Estimated by a model fitted to DFT

[ML-predicted r²SCAN] HfO2 in Pca21, In migration by the vacancy mechanism, polar orthorhombic, on Hf's site, paired with a vacancy of Hf, charge -5: migration barrier = 2.41 eV